This document contains no calculations or measurements, only machine-learned estimates of what each named method would give. Some random noise has been added.

For the Ag(001)/HfO2(210) (polar orthorhombic hafnia structure) junction incorporating an amount of aluminum equivalent to 0.57 ML (remark: this method failed a lab check: a work of adhesion's change between two substrates), we find the ML-estimated r2SCAN+rVV10 relaxed work of separation (cost per unit area of detaching the film, with the impurity on the more favourable face) to be 2.1 J m⁻².
In the case of Sn(100) deposited over an amount of carbon equivalent to 0.95 ML on W-terminated WC(0001) (tungsten carbide structure) (remark: not checked against measurements), the relaxed separation work (lower of the values for leaving the impurity on the film or on the substrate) from ML-estimated DFT (r2SCAN) is 1.6 J m⁻².
The ML-estimated DFT (r2SCAN) result for the interfacial segregation energy of the Se_Si substitutional defect at the Ir (fcc)/Si(111) interface (remark: an idealized interface) is about -1.74 eV.
With exchange and correlation described by ML-estimated hybrid DFT (HSE06), the binding energy (positive if they attract) (between neutral defects) for substitutional Sb on the Si site paired with a vanadium interstitial defect in 3C-carborundum is 0.6 eV.
Applied to a film of CuPd(110) on La2SiO5(-101) (X1 oxyorthosilicate structure) with 11.0 atoms of oxygen per square nanometre at the interface (remark: not checked against measurements), ML-estimated DFT (r2SCAN) gives the relaxed separation energy per unit area as 0.83 J m⁻².
When an interstitial sulfur atom at the Si(001) face beneath a layer of Li (remark: an idealized interface) is treated with ML-estimated DFT (r2SCAN), the segregation energy (negative when the best interface site is more stable than a site inside the semiconductor) is about -5.8 eV.
Checked the ML-estimated DFT (r2SCAN) minimum segregation energy (interface minus semiconductor interior, at the most favourable site) for a single gold interstitial located at the Ge(001)/NiGa boundary (remark: an idealized interface) and got -1.9 eV.
Next is Cu(111) bonded to WO3(010) (monoclinic tungsten trioxide structure) with 3.6e14 chlorine atoms per square centimetre in between (remark: this method failed a lab check: a work of adhesion's change between two substrates), where ML-estimated r2SCAN+rVV10 puts the relaxed separation energy per unit area at 0.38 J m⁻².
This section concerns a W-on-Ge substitution paired with a P-on-Ge substitution in zinc-blende SiGe (ordered alloy), whose binding energy E_b (positive = bound) for neutral pair from neutral constituents in ML-estimated hybrid DFT (HSE06) is 1.1 eV.
For reference, the ML-estimated hybrid DFT (HSE06) interstitial trapping energy for the defect in diamond-cubic germanium (Fd3̄m) made by adding an interstitial platinum atom to a single C4V defect (remark: all defects neutral) is 2.22 eV.
For the dopant segregation energy for ScPd3 on Si(111) with a substitutional arsenic atom at the interface (remark: an idealized interface), the ML-estimated DFT (r2SCAN) value is about -0.9 eV.
The predicted work of separation (relaxed separated slabs minus the joined interface, per unit area, with the impurity on its preferred side) for a layer of Rh(111) on a substrate of PtSi(011) (MnP structure) with 1.3e15 nitrogen atoms per square centimetre sandwiched between them (remark: not checked against measurements), using ML-estimated DFT (r2SCAN), is 1.2 J m⁻².
Evaluating the interfacial segregation energy for the Mg_Ge substitutional defect at the boundary between Ge(110) and a film of Zr5Si3 (Mn5Si3 type) (remark: an idealized interface) with ML-estimated DFT (r2SCAN) gives about -1.8 eV.
Method: ML-estimated hybrid DFT (HSE06); property: binding energy (> 0 is attractive) for neutral defects; structure: the B–B complex (B<sub>Be</sub>–B<sub>Be</sub>) in wurtzite BeO; value: 1.58 eV.
The predicted interfacial segregation energy for the Cu/Si(001) heterointerface hosting an interstitial hafnium atom (remark: an idealized interface), using ML-estimated DFT (r2SCAN), is -1.9 eV.
Estimated relaxed work of separation for Mo(110) on Ta3N5(110) (pseudobrookite structure) with titanium at 1/2 monolayer coverage trapped beneath the film (remark: this method failed its lab check) (ML-estimated r2SCAN+rVV10): 2.8 J m⁻².
In the case of the Mg2V complex in diamond-cubic germanium (Fd3̄m) after capturing tungsten at an interstitial site (remark: all defects neutral), the binding energy of the added interstitial from ML-estimated hybrid DFT (HSE06) is 2.2 eV.
ML-estimated hybrid DFT (HSE06) | the (Pd_{i} + S_{i}) complex in α-Ge | association energy (neutral pair from neutral constituents, isolated defects minus complex) | 0.57 eV
